At the ML-r²SCAN level, monoclinic Ti$_{11}$N$_{15}$ [C2/m, monoclinic] shows an estimated band gap of 0.0 eV. At the ML-r²SCAN level, a (031)-oriented surface of orthorhombic Na$_6$LaP$_3$ [Immm, orthorhombic] shows a surface energy of 0.4 J/m2. At the ML-r²SCAN level, cubic V$_2$Cu$_3$Mg$_8$ [I$\bar{4}$3d, cubic] shows a B$_0$ of 60 GPa. According to ML-r²SCAN+rVV10, non-crystalline Te$_{0.72}$Si$_{0.28}$O$_2$ (remark: a learned potential made the glass) has a formation energy per atom of -1.6 eV/atom. At the ML-HSE06 level, cubic Mg$_2$V$_3$Fe$_2$Ni$_3$F$_{30}$ [Fm$\bar{3}$m, cubic] shows a high-frequency dielectric constant of 2.4. According to ML-r²SCAN, LaIr2 on AlGaAs2(001) has a γ$_{int}$ of 0.2 J/m2. At the ML-r²SCAN level, tetragonal YPt$_6$Zn [P4/mmm, tetragonal] shows an estimated band gap of 0.0 eV. At the ML-rev-vdW-DF2 level, triclinic PdPt$_4$S$_5$ [P1, triclinic] shows an estimated band gap of 0.1 eV. According to ML-r²SCAN+rVV10 with HSE06 band edges, SrP(10$\bar{1}$0) (P$\bar{6}$2m) on Ba$_2$PbO$_4$(001) (I4/mmm) has a valence band step from Ba$_2$PbO$_4$ to SrP of 2.3 eV. According to ML-r²SCAN, non-crystalline MgSiTiO$_x$N$_y$ (Mg:Si:Ti = 52:41:7, O:N = 91:9) (remark: a learned potential made the glass) has a formation energy per atom of -2.8 eV/atom. At the ML-r²SCAN level, non-crystalline Al$_{0.4}$Na$_{0.35}$Si$_{0.14}$Zr$_{0.11}$O$_{1.275}$ (remark: a learned potential made the glass) shows a static dielectric constant ε$_0$ of 8. According to an ML model of the study of adsorption in HSE06+D4 (starting from r²SCAN's structures), the (116) surface of BeSiAs2 [I41/acd] has an O* adsorption energy ΔE$_{ads}$ (hybrid DFT, HSE06+D4) of -0.4 eV. At the ML-r²SCAN with HSE06's shift level, non-crystalline Nb$_{0.78}$Bi$_{0.22}$O$_{2.28}$ (remark: a learned potential made the glass; this method failed a lab check) shows an estimated Tauc optical gap of 4.0 eV. At the ML-r²SCAN+rVV10 level, orthorhombic Cs$_3$GdP$_3$ [Fmm2, orthorhombic] shows an electron band mass of 1.5 m0. At the ML-RPBE level, a (11$\bar{2}$0)-oriented surface of trigonal BaCu$_3$Ag$_6$As$_6$Ru$_2$ [P3m1, trigonal] shows a RPBE adsorption energy of H of -0.2 eV. According to ML-r²SCAN+rVV10, amorphous Si43La33Hf14Zr10 oxide (remark: a learned potential made the glass) has a formation energy per atom of -3.4 eV/atom.